Rough figures, taken from calculations and perturbed at random

approximate HSE06 gives the Ge_Al–Zr_Al complex in 2H-aluminum nitride (remark: the host may rearrange around Ge_Al–Zr_Al(-2)) a binding energy of the complex (Ge_Al′ + Zr_Al′ → (Ge_Al-Zr_Al)′′, positive = bound) of 1.58 eV. approximate HSE06 gives the Al_In–W_In complex in bixbyite indium sesquioxide a binding energy of the complex (Al_In× + W_In••• → (Al_In-W_In)•••, positive = bound) of 0.01 eV.